Predictions of a model fitted to DFT for known or invented materials (not simulated directly).

hexagonal ScPd6Ga4 (P-6m2); ML-r2SCAN meta-GGA; K0: 150 GPa
monoclinic LiSm2YTe5 (P2/c); ML-r2SCAN meta-GGA; average electron effective mass: 0.47 m_e
amorphous hafnium oxide with an AuMo metal gate, with 4.5 interfacial O atoms per nm²; ML-r2SCAN meta-GGA (remark: a learned potential made the glass); rigid work of separation: 2.61 J m⁻²
tetragonal YSc2InC (P4/mmm); ML-r2SCAN meta-GGA; estimated E_gap: 0.00 eV
amorphous B40W39Nb21 oxynitride with 20% N; ML-r²SCAN+rVV10 (remark: a learned potential made the glass); Young's modulus: 61 GPa
Sr5Mg15Fe4O24 (P21/c); ML-r²SCAN+U; estimated E_gap: 2.49 eV
amorphous W16Se48Sb36; ML-r²SCAN+rVV10 (remark: a learned potential made the glass); Young's modulus: 27.6 GPa
orthorhombic Fe5OsGa2 (Pbam); ML-DFT (PBEsol); K0: 202 GPa
monoclinic Ba4PdPtI2 (P2/m); ML-r²SCAN+rVV10; formation energy per atom: -1.22 eV/atom
rhombohedral aluminium trifluoride (AlF3) (R-3c); ML-r2SCAN meta-GGA; optical permittivity ε_opt: 1.94
monoclinic C12H16N2O4P (C2); ML-r²SCAN+rVV10; average electron effective mass: 7.6 m_e
monoclinic C10H7BrN2 (P21/c); ML-r²SCAN+rVV10; shear modulus G: 5.1 GPa
SbRuSnTeSe2 (P21/c); ML-optB86b-vdW; formation energy per atom: -0.34 eV/atom
amorphous Ta59Al17Ni15Co9 oxide; ML-r²SCAN+rVV10 (remark: a learned potential made the glass); energy of formation ΔEf: -2.88 eV/atom
tetragonal CaLa2Zn5 (I4/mmm); ML-r2SCAN meta-GGA; Drude plasma frequency: 3.78 eV
amorphous SiO1.71N0.19/germanium gate stack; ML-r²SCAN with hybrid band edges (remark: a learned potential made the glass; this method failed a lab check); conduction band lineup (Si1O1.71N0.19 measured from Ge): 4.21 eV
monoclinic Ga3Cr8IrO18(100) slab (P21/m); ML-r2SCAN meta-GGA; ionization potential: 4.60 eV
indium (101) bonded to bismuth oxide (−101); ML-r²SCAN+rVV10 with HSE06 band edges; n-type Schottky barrier: 1.21 eV
tetragonal Gd2BiO2 (001)/tetragonal tin dioxide (100); ML-r²SCAN+rVV10 (remark: this method failed a lab check); work of separation (WoS): 3.45 J m⁻²
Ca0.5Pb0.5Sn0.75Ti0.25O3/sodium antimonate on KNbO3(001); an ML model of a dielectric-dependent hybrid + SOC (remark: this method failed a lab check); conduction band lineup (NaSbO3 measured from Ca0.5Pb0.5Sn0.75Ti0.25O3): -2.42 eV
stack with a mixed oxide of indium (75%) and uranium (25%) between amorphous SiO2 and amorphous HfO2; ML-r2SCAN meta-GGA (remark: a learned potential made the glass; this method failed a lab check; the HfO2 is largely crystalline); threshold-voltage change (ΔVTH): -0.113 V
TiN(001) on AlF3(10−10) (rhombohedral trifluoride structure); ML-r²SCAN+rVV10 with HSE06 band edges; n-type Schottky barrier: 1.82 eV
film of monoclinic vanadium pentoxide (001) on rhombohedral RbHoSe2 (11-20), coincidence cell 2; ML-r²SCAN+rVV10 with HSE06 band edges (remark: 4f levels left out); valence band lineup (V2O5 measured from RbHoSe2): -2.45 eV
Bi(0001) on Ta3N5(011) (pseudobrookite structure); ML-r²SCAN+rVV10 with HSE06 band edges; n-type Schottky barrier: 0.05 eV
orthorhombic Ba4SrMg3Ta4As3N9 (Cmcm); ML-r2SCAN meta-GGA; average electron effective mass: 0.48 m_e
EuAlTi15Ge15O48 (R3); ML-r²SCAN+U+rVV10; K0: 51.6 GPa
aluminum (111) bonded to bismuth oxide (−101); ML-r²SCAN+rVV10 with HSE06 band edges; n-type Schottky barrier: 1.08 eV
cubic LaPd3 (110)/rhombohedral chromia (0001) contact; ML-r²SCAN+rVV10 with HSE06 band edges (remark: this method failed a lab check); n-type Schottky barrier: 1.68 eV
triclinic RbAuClF3 (P-1); ML-HSE06 hybrid DFT; optical permittivity ε_opt: 2.53
triclinic C9H12N4O4S(10-1) slab (P-1); ML-r²SCAN+rVV10; ionization potential: 5.51 eV
trigonal ScAlTeO6 (P-31c), Mg atom occupying a Sc lattice site; ML-r²SCAN with HSE06 band edges (remark: further charges may be stable); (−/0) CTL above the VBM: 1.28 eV
tetragonal LaMg5Si2As7 (P-421m); ML-r2SCAN meta-GGA; shear modulus G: 31.1 GPa